{"compound": "film of CuRhO₂ (01-12) on BaSiN₂ (010)", "method": "ML-r2SCAN+rVV10 with HSE06 band edges", "valence offset (film less substrate) [eV]": -1.05}
{"compound": "CoPd₅P", "space_group": "#166", "method": "ML-DFT-PBEsol", "bulk modulus [GPa]": 189}
{"compound": "MgZn₂O₃", "space_group": "#44", "method": "ML-DFT-r2SCAN", "shear modulus [GPa]": 44.3}
{"compound": "WNi₃P₄", "space_group": "#29", "system": "Ni–W antisite pair, charge: 0", "method": "ML-DFT-r2SCAN", "energy to exchange two nearby atoms [eV]": 1.80}
{"compound": "Na₂Ga₅Hg₄Sb₂Se₁₀", "space_group": "#2", "method": "ML-r2SCAN+rVV10", "predicted band gap [eV]": 0.64}
{"compound": "Be₂Zn₂Te₃O", "space_group": "#14", "method": "ML-DFT-r2SCAN", "static dielectric constant": 10.4}
{"compound": "a-Ge₁₃Se₈₀S₇ (at.%)", "method": "ML-r2SCAN with HSE06's shift", "remark": "a learned potential made the glass; this method failed a lab check", "predicted Tauc gap [eV]": 1.66}
{"compound": "BiSe₂ (100) on top of Lu₂Si₂O₇ (110)", "method": "ML-r2SCAN+rVV10", "remark": "this method failed a lab check", "work of separation [J/m²]": 0.56}
{"compound": "Gd2NiMnO6", "space_group": "P21/c", "method": "ML-r2SCAN+U", "shear modulus [GPa]": 89}
{"compound": "Ca₂PtAgGaAs₃", "space_group": "#156", "method": "ML-DFT-PBEsol", "resistivity at 300 K [μΩ cm]": 72}
{"compound": "Ti₄ZnSi₃", "space_group": "#166", "method": "ML-DFT-r2SCAN", "plasma frequency [eV]": 2.86}
{"compound": "EuAuSb", "space_group": "#194", "method": "ML-r2SCAN+rVV10", "shear modulus [GPa]": 32.0}
{"compound": "Ta2Os6B", "space_group": "Fm-3m", "method": "ML-r2SCAN, from the Fermi surface", "mean plasma frequency [eV]": 4.92}
{"compound": "copper (Cu)", "space_group": "#225", "system": "dilute-limit Mn incorporation", "method": "ML-DFT-r2SCAN", "heat of solution from its element [eV]": 0.16}
{"compound": "YNi/α-Ga₂O₃ (0001) metal-semiconductor junction", "method": "ML-r2SCAN with HSE06 band edges", "remark": "this method failed a lab check", "electron barrier [eV]": -0.04}
{"compound": "K₆Mo₂O₉", "space_group": "#164", "system": "(10-10) surface", "method": "ML-RPBE", "adsorption energy of S by RPBE [eV]": 0.13}